Output of a DFT surrogate for real and hypothetical materials

compound; symmetry; case; functional; remark; result
Ba4Ir2Mg4Sn2Zn3; Pmmn; -; ML-r²SCAN; -; unscreened plasma frequency 2.23 eV
Pb3Ir gate on a-Al2O3; -; -; ML-r²SCAN; a learned potential made the glass; unrelaxed interfacial separation energy per unit area 0.24 J/m^2
Cu7Ga4Ge12; C2/m; (001) surface; ML-BEEF-vdW, on RPBE's structures; -; E_ads of OOH (BEEF-vdW) 3.30 eV
Ti2GeCu3; C2221; Cu migration by the vacancy mechanism, path: the easiest; ML-r2SCAN on a learned potential's paths; -; barrier height for migration 0.58 eV